Estimated by a model fitted to DFT

estimated HSE06 run on 4H-SiC (P63mc), fluorine atom at an interstitial site paired with a Ni_i interstitial (remark: shallow levels aren't counted) finished: ε(+1/0) measured down from the conduction band edge = 2.16 eV
ML-estimated HSE06 run on baddeleyite-type HfO2, Cd on the Hf site next to a Si_Hf substitution (remark: shallow levels aren't counted) finished: transition level below conduction band (-3/-4) = 0.22 eV
ML-estimated HSE06 run on β-Ga2O3, complex of substitutional Sc on the Ga sublattice and an O interstitial (remark: shallow levels aren't counted) finished: ε(+2/+1) measured down from the conduction band edge = 3.63 eV